Estimates, from a fitted model

For each compound: ML-estimated energy gap [eV]; ML-estimated shear modulus [GPa]
Zn0.96Cu2Cd0.04SnS4: 1.5, 29
Mn0.05Zn4.95Te3Se2: 2.2, 25
RbTbBaSe3: 2.9, 20
holmium sesquiselenide: 2.0, 29
Cd3Sb1.65P0.35: 0.19, 15
Ba5P4O15: 7.2, 35
Na0.9Li2.1WClO4: 5.0, 23
GePbSe3: 1.6, 15
KYC2N4: 4.2, 21
BaCuSO: 1.5, 27
PtTeS: 0.68, 31
NaAgCl2: 4.3, 10
SmB2O4F: 6.7, 61
Pm-3m Ag3SI0.86Br0.14: 1.0, 11
F-43m ErNi0.96Sb0.9As0.1: 0.18, 59
CuLiNbO4: 2.5, 56
Al0.85In0.15P: 2.4, 44
NaCuPSe3: 2.0, 13
I41/amd TmPbO4: 2.6, 56
Ba0.05Pb0.95O: 2.4, 17
Sr2PCl: 2.2, 23
Fe0.17Hf0.05Zr0.95Se2: 0.40, 27
Y1.88Er0.12S3: 2.7, 33
CsSn0.3Ge0.7Br3: 2.2, 8.0
AsCl4: 3.7, 4.9
Na0.95K0.05TiTe2: 0.46, 20
P63/mcm ZrCl0.287Br2.583: 1.0, 9
Mg0.3Sr0.7O: 5.6, 62
RbLiBeF4: 10.3, 14
Pb2.85Sc0.15O4: 2.3, 21
Na0.5Sn0.5Ge0.5Pb1.75S4: 1.8, 16
LuCo2I7: 2.8, 7.8